ML-r²SCAN predicts that Sc in W at 700 K has a grain boundary segregation free energy of -0.71 eV.

ML-r²SCAN gives Fe solute in hcp Co at 550 K a grain boundary segregation free energy of -0.13 eV.

ML-r²SCAN predicts that Ru solute in hcp Co at 850 K has a grain boundary segregation free energy of -0.20 eV.

ML-r²SCAN predicts that Co alloyed with K (T = 600 K) has a grain boundary segregation free energy of -1.88 eV.